## Ca<sub>3</sub>InO<sub>4</sub> (Pmmm)
ML-r2SCAN results
bulk modulus K: 113 GPa

## BaMn<sub>10</sub>ZnO<sub>14</sub> (P2)
ML-r2SCAN+U results
effective mass of a hole (m*<sub>h</sub>): 5.3 m0

## glassy HfMgO<sub>x</sub>N<sub>y</sub> (Hf:Mg = 83:17, O:N = 83:17)
ML-r2SCAN+rVV10 results
remark: a learned potential made the glass
gravimetric density: 8.96 g/cm3

## Rb<sub>4</sub>Cs<sub>3</sub>LiCl<sub>8</sub> (R-3m)
ML-r2SCAN+rVV10 results
effective mass of a hole (m*<sub>h</sub>): 5.5 m0

## junction between In<sub>0.625</sub>Al<sub>0.375</sub>P and Zn<sub>0.4375</sub>Cd<sub>0.5625</sub>S<sub>0.6875</sub>Se<sub>0.3125</sub>, (001) orientation, at the in-plane lattice constant of In<sub>0.5</sub>Al<sub>0.5</sub>As<sub>0.375</sub>P<sub>0.625</sub>
ML-HSE06+SOC results
remark: this method failed a lab check
VBM of In<sub>0.625</sub>Al<sub>0.375</sub>P relative to Zn<sub>0.4375</sub>Cd<sub>0.5625</sub>S<sub>0.6875</sub>Se<sub>0.3125</sub>: 0.56 eV

## Bi<sub>2</sub>As<sub>2</sub>Se<sub>3</sub>S<sub>3</sub> (Pnma)
ML-r2SCAN+rVV10 results
direction-averaged phonon thermal conductivity of the isotopically pure crystal at 300 K from the Boltzmann transport equation with r2SCAN: 0.89 W m-1 K-1

## amorphous SiO<sub>2</sub>/HfO<sub>2</sub> with a mixed-oxide dipole layer (75% Lu, 25% Mg)
ML-r2SCAN results
remark: a learned potential made the glass; this method failed a lab check; the HfO2 is largely crystalline
shift in threshold voltage: -0.264 V

## Pm-3m ErMg(100) on Cmce BaSiN2(010)
ML-r2SCAN+rVV10 with HSE06 band edges results
remark: this method failed a lab check; 4f levels left out
Schottky barrier height for electrons: 1.46 eV